Output of a DFT surrogate for possibly hypothetical materials.

[ML-r²SCAN] Ba₂LaO₅Y (Cmc2₁): highest electromechanical coupling k² in the thickness-shear mode = 10.0 %
[ML-r²SCAN] AgGa₃P₂Se₂ (P4̄m2): highest electromechanical coupling k² in the thickness-shear mode = 0.4 %
[ML-r²SCAN] Al2SeS2 (I41md): highest electromechanical coupling k² in the thickness-shear mode = 1.2 %
[ML-r²SCAN] CaLaNbO₆Zn (P1): highest electromechanical coupling k² in the thickness-shear mode = 3.1 %